Q: What does ML-HSE06 give for glassy Ga–Ge–S (7 at.% Ga, 31 at.% Ge and 62 at.% S) (remark: a learned potential made the glass)?
A: The predicted bandgap without tail states is 2.76 eV.

Task: estimate the ML-r²SCAN result for glassy LaSrSiOx (La:Sr:Si = 51:31:18) (remark: a learned potential made the glass).
Answer: predicted band gap E_g including band-tail states 3.82 eV

Q: What does ML-HSE06 give for glassy LaSiTiOx (La:Si:Ti = 50:47:3) (remark: a learned potential made the glass)?
A: The predicted band gap E_g including band-tail states is 5.47 eV.

Task: estimate the ML-HSE06 result for amorphous As61Ge4Se23S12 (remark: a learned potential made the glass).
Answer: predicted bandgap without tail states 1.95 eV

Task: estimate the ML-r²SCAN result for glassy Si-Sc-Sr-O-N (cation ratio Si:Sc:Sr = 77:20:3, N/(N+O) = 0.27) (remark: a learned potential made the glass).
Answer: predicted band gap E_g including band-tail states 3.30 eV

Task: estimate the ML-HSE06 result for glassy LaAlSiScOx (La:Al:Si:Sc = 37:35:23:5) (remark: a learned potential made the glass).
Answer: predicted band gap E_g including band-tail states 5.49 eV

Q: What does ML-r2SCAN+D3 give for glassy Ge–As (57 at.% Ge and 43 at.% As) (remark: a learned potential made the glass)?
A: The predicted bandgap without tail states is 1.30 eV.

Task: estimate the ML-HSE06 result for glassy Ge–Te–Se (16 at.% Ge, 61 at.% Te and 23 at.% Se) (remark: a learned potential made the glass).
Answer: predicted bandgap without tail states 1.43 eV

Q: What does ML-r2SCAN+D3 give for amorphous Ge10Sb14Se69Te7 (remark: a learned potential made the glass)?
A: The predicted bandgap without tail states is 1.33 eV.

Q: What does ML-HSE06 give for amorphous Si46Ta41Al13 oxynitride with 20% N (remark: a learned potential made the glass)?
A: The predicted band gap E_g including band-tail states is 3.68 eV.

Task: estimate the ML-r2SCAN+D3 result for glassy Ge–As–S (8 at.% Ge, 23 at.% As and 69 at.% S) (remark: a learned potential made the glass).
Answer: predicted bandgap without tail states 2.28 eV

Task: estimate the ML-HSE06 result for amorphous Si19Se67Te14 (remark: a learned potential made the glass).
Answer: predicted bandgap without tail states 2.17 eV

Q: What does ML-r²SCAN give for glassy SrSiOx (Sr:Si = 59:41) (remark: a learned potential made the glass)?
A: The predicted band gap E_g including band-tail states is 4.04 eV.

Task: estimate the ML-HSE06 result for glassy Ga–Ge–Te–Se (9 at.% Ga, 16 at.% Ge, 40 at.% Te and 35 at.% Se) (remark: a learned potential made the glass).
Answer: predicted bandgap without tail states 1.57 eV

Task: estimate the ML-r2SCAN+D3 result for glassy As–Sb–Te–Se–S (8 at.% As, 19 at.% Sb, 23 at.% Te, 34 at.% Se and 16 at.% S) (remark: a learned potential made the glass).
Answer: predicted bandgap without tail states 1.19 eV

Q: What does ML-HSE06 give for glassy Si-Y-Ti-O-N (cation ratio Si:Y:Ti = 88:7:5, N/(N+O) = 0.1) (remark: a learned potential made the glass)?
A: The predicted band gap E_g including band-tail states is 4.04 eV.

Q: What does ML-HSE06 give for amorphous Sb16As4Te80 (remark: a learned potential made the glass)?
A: The predicted bandgap without tail states is 1.08 eV.

Q: What does ML-r2SCAN+D3 give for glassy As–Se–S (24 at.% As, 39 at.% Se and 37 at.% S) (remark: a learned potential made the glass)?
A: The predicted bandgap without tail states is 1.84 eV.

Task: estimate the ML-r²SCAN result for glassy MgSiOx (Mg:Si = 70:30) (remark: a learned potential made the glass).
Answer: predicted band gap E_g including band-tail states 3.97 eV

Task: estimate the ML-HSE06 result for amorphous Si50Mg28Sc22 oxynitride with 34% N (remark: a learned potential made the glass).
Answer: predicted band gap E_g including band-tail states 4.19 eV

Q: What does ML-r2SCAN+D3 give for glassy Ge–Te–Se (9 at.% Ge, 75 at.% Te and 16 at.% Se) (remark: a learned potential made the glass)?
A: The predicted bandgap without tail states is 0.96 eV.

Q: What does ML-r²SCAN give for glassy Si-Al-O-N (cation ratio Si:Al = 90:10, N/(N+O) = 0.3) (remark: a learned potential made the glass)?
A: The predicted band gap E_g including band-tail states is 3.90 eV.

Q: What does ML-HSE06 give for glassy As–Te (43 at.% As and 57 at.% Te) (remark: a learned potential made the glass)?
A: The predicted bandgap without tail states is 1.31 eV.

Q: What does ML-HSE06 give for glassy Si-Ta-O-N (cation ratio Si:Ta = 65:35, N/(N+O) = 0.26) (remark: a learned potential made the glass)?
A: The predicted band gap E_g including band-tail states is 3.42 eV.